Rough figures, taken from calculations and perturbed at random

YF3 (Pnma), P(i), q = +5, orthorhombic by approximate r2SCAN (remark: 1 of the search's elastic bands or relaxations gave no result, which could hide a lower path) -> activation energy for migration (along [0 1 0]) 2.82 eV
GaSb (F-43m), Hf interstitial carrying total charge +2, zinc-blende, unpaired electrons: 2 by approximate r2SCAN (remark: If the spin changes on the way, to 0 unpaired electrons, the barrier in r2SCAN could be as low as 1.38 eV) -> activation energy for migration (in all three dimensions) 1.79 eV
anatase TiO2, interstitial Ca atoms with charge +2 by approximate HSE06 -> hopping barrier for long-range diffusion (in all three dimensions) 0.72 eV
BAs (F-43m), S interstitial with charge 0, zinc-blende by approximate r2SCAN -> long-range migration barrier (in all three dimensions) 0.79 eV